{"formula": "crystalline TaTiN2–amorphous SiO2 interface", "xc": "ML-r2SCAN", "remark": "a learned potential made the glass", "W_sep (unrelaxed) [J/m^2]": 0.42}
{"formula": "PuK8O6", "sg": "R-3", "xc": "ML-r2SCAN+rVV10", "heat of formation [eV per atom]": -1.79}
{"formula": "Bi3Au2 (0001) surface", "sg": "P63/mmc", "xc": "ML-r2SCAN", "work function [eV]": 4.08}
{"formula": "a-Ta0.52Si0.4Ti0.08O2.26", "xc": "ML-HSE06", "remark": "a learned potential made the glass", "predicted bandgap energy with band tails included [eV]": 4.80}
{"formula": "Y14Mg5Tc2Ag7Ge28Pt21", "sg": "P-4m2", "xc": "ML-r2SCAN", "predicted energy band gap [eV]": 0.00}
{"formula": "PdKF4", "sg": "I4/mcm", "xc": "ML-r2SCANh", "heat of formation [eV per atom]": -2.09}
{"formula": "BiScO3–YLuO3 heterointerface grown on BaSnO3(001)", "xc": "an ML model of a dielectric-dependent hybrid + spin-orbit coupling", "remark": "this method failed a lab check", "valence band step from YLuO3 to BiScO3 [eV]": 0.29}
{"formula": "amorphous Hf0.9Ga0.1O1.95/ML WSe2 insulator-semiconductor interface", "xc": "ML-r2SCAN with hybrid band edges", "remark": "a learned potential made the glass; this method failed a lab check", "conduction band discontinuity (Hf0.9Ga0.1O1.95 relative to WSe2) [eV]": 1.42}
{"formula": "amorphous Hf53La29Y18 oxynitride with 50% N", "xc": "ML-r2SCAN with HSE06's shift", "remark": "a learned potential made the glass; this method failed a lab check", "predicted optical band gap E_g from the Tauc plot [eV]": 3.14}
{"formula": "Tl2AlTa5Zr3C8 (10-2) surface", "sg": "P21/m", "xc": "ML-r2SCAN", "surface formation energy [J/m^2]": 1.19}
{"formula": "V2Cu2O7", "sg": "C2/c", "case": "neutral missing O atom (Va_O), O-rich", "xc": "ML-r2SCAN", "ΔE_f [eV]": 2.63}
{"formula": "ZnAg2SiS4", "sg": "Pc", "case": "antisite Ag on the Zn sublattice (Ag_Zn), in the growth that favours it most", "xc": "ML-r2SCAN with HSE06 band edges", "remark": "further charges may be stable", "formation energy ΔE_f with the Fermi level at the center of the bandgap [eV]": -0.16}
{"formula": "ZnWN2", "sg": "P63/mmc", "xc": "ML-r2SCAN", "static dielectric constant κ": 28.8}
{"formula": "B38Ir23W39 amorphous alloy", "xc": "ML-r2SCAN", "remark": "a learned potential made the glass", "formation energy relative to the pure elements [eV per atom]": -0.04}
{"formula": "PtGe3Ga2 (131) surface", "sg": "Cmc21", "xc": "an ML model of the study of adsorption in HSE06 (starting from r2SCAN's structures)", "E_ads of CO (HSE06) [eV]": -0.70}
{"formula": "amorphous Sn56In23Zn21 oxide", "xc": "ML-r2SCAN+rVV10", "remark": "a learned potential made the glass", "formation energy relative to the pure elements [eV per atom]": -1.73}